| formula | functional | remark | work of separation [J/m²] |
|---|---|---|---|
| bilayer Re3Se4Cl | ML-r2SCAN+rVV10 | this method failed a lab check | 0.339 |
| two-layer Mn₂PTe₂ | ML-r2SCAN+rVV10 | this method failed a lab check | 0.367 |
| two-layer HfNI | ML-r2SCAN+rVV10 | this method failed a lab check | 0.277 |
| two-layer CrOCl | ML-r2SCAN+rVV10 | this method failed a lab check | 0.238 |
| two-layer CrSbS₄ | ML-r2SCAN+rVV10 | this method failed a lab check | 0.272 |
| two-layer MoCu₂S₄ | ML-r2SCAN+rVV10 | this method failed a lab check | 0.282 |
| bilayer Ag2BrF(H2O) | ML-r2SCAN+rVV10 | this method failed a lab check | 0.571 |
| two-layer Pd₂SbTe₂ | ML-r2SCAN+rVV10 | this method failed a lab check | 0.591 |
| two-layer K₂Al(OH)₆ | ML-r2SCAN+rVV10 | this method failed a lab check | 0.498 |
| two-layer LuSbS₄ | ML-r2SCAN+rVV10 | this method failed a lab check | 0.255 |
| two-layer LuBiTe₃ | ML-r2SCAN+rVV10 | this method failed a lab check | 0.283 |
| two-layer Mg₃Ge₄O₁₀(OH)₂ | ML-r2SCAN+rVV10 | this method failed a lab check | 0.316 |